Machine-learning estimates for possibly hypothetical materials (not first-principles results).

Zr3B18P2RhW3 (space group C2/m)
functional: ML-r2SCAN
spectral width of the indefinite-permittivity range: 0.000 eV

cubic Mg<sub>2</sub>Sn(111)/monoclinic InTaO<sub>4</sub>(110) interface
functional: ML-r²SCAN+rVV10
interface dipole potential: -0.59 eV

spinel MgIn<sub>2</sub>S<sub>4</sub>(100)/kesterite Cu<sub>2</sub>ZnSnS<sub>4</sub>(001) interface, lattice match 2
functional: ML-r²SCAN+rVV10
interface dipole potential: 0.29 eV

BaAl2GeS6 (space group P1), at 300 K
functional: ML-r2SCAN
median free path of the heat carriers: 11.0 nm

Co1 O6 Sr3 Y1 (space group R-3c, #167)
functional: ML-r²SCAN+U
estimated minimum direct energy gap: 3.07 eV

Ir1 Rh1 Si1 Zn1 (space group F-43m, #216)
functional: ML-r2SCAN
absorption cross section per unit volume of a small sphere in water from 700 to 1350 nm: 6.66 μm²/μm³

Ba2 Fe1 Sn7 (space group P-4m2, #115)
functional: ML-r2SCAN
lateral contraction ratio ν: 0.350

B2 Ir1 Ru1 Y1 (space group I-4m2, #119)
functional: ML-r2SCAN
elastic constant C<sub>44</sub>: 57.5 GPa